Compound & Symmetry & Theory & Shear modulus [GPa] \\
\hline
cubic LuCu$_{4}$La & F-43m, #216 & ML-DFT (r2SCAN) & 29.7 \\